Every entry in this file is a machine-learned estimate of what the listed functional would return, not a calculated or measured result. Some random noise has been added.

Question: For Au(001) on Pd2Si(0001) (Fe2P structure) with Cl at 9.2 atoms per nm² trapped beneath the film (remark: this method has passed no lab check, and failed one on pairs that react), what is the relaxed separation work in surrogate r2SCAN+rVV10? Answer: 0.74 J/m².
Note on a film of Li(110) on wurtzite-type AlN(11-20) with 3.7e14 Zr atoms per square centimetre at the interface (remark: this method failed its lab check): relaxed work of adhesion with surrogate r2SCAN+rVV10 is about 1.88 J/m².
Applied to Cu(001)/MgB2(10-11) (aluminium diboride structure) with a sheet density of 8.7e14 O atoms per cm² between film and substrate (remark: this method has passed no lab check, and failed one on pairs that react), surrogate r2SCAN+rVV10 gives the work of separation (relaxed separated slabs minus the joined interface, per unit area, with the impurity on its preferred side) as 0.98 J/m².
Note that the surrogate r2SCAN separation energy per unit area (after relaxation, impurity kept on the side that minimizes the energy) for Ta(110) on BaO-ended cubic perovskite-type BaTiO3(001) with 4.2 atoms of C per square nanometre trapped beneath the film (remark: not checked against measurements) is about 0.6 J/m².
The surrogate r2SCAN functional places the film-substrate work of separation (including relaxation, with the impurity remaining on the surface where it is more stable) for a film of Bi(0001) on Ga2O3(100) (β-gallia structure) with 4.7e14 atoms/cm² of F at the interface (remark: not checked against measurements) at 0.40 J/m².
Based on surrogate r2SCAN+rVV10, the work of separation (relaxed, with the impurity staying on whichever surface gives the lower energy) for an interface holding 5.9 B atoms per square nanometre between Tl(0001) and sinoite-type Si2N2O(110) (remark: this method failed its lab check) is estimated at 1.1 J/m2.
[surrogate r2SCAN] The separation energy per unit area (after relaxation, impurity kept on the side that minimizes the energy) for Ag(111) bonded to C-ended tungsten carbide-type WC(0001) with S at a coverage of 0.86 ML in between (remark: not checked against measurements) is 0.2 J/m2.
The value we adopt for the surrogate r2SCAN work of separation of the Tl(0001)/ζ-Fe2N-type Mo2C(110) stack with C impurities at 5.9e14 cm⁻² between the layers (remark: not checked against measurements) is 0.8 J/m2.
Within the surrogate r2SCAN+rVV10 approximation, the relaxed work of separation (cost per unit area of detaching the film, with the impurity on the more favourable face) for Ag(001) on quartz-type SiO2(0001) with 0.67 ML of S trapped beneath the film (remark: this method failed a lab check: a work of adhesion's change between two substrates) takes the value 0.5 J/m².
Property: relaxed adhesion energy (work per area to split the interface, minimized over which surface keeps the impurity); system: the Fe(110)/B-ended TiB2(0001) (aluminium diboride structure) junction incorporating a sheet density of 1.4e15 H atoms per cm² (remark: not checked against measurements); surrogate r2SCAN value: 3.62 J/m².
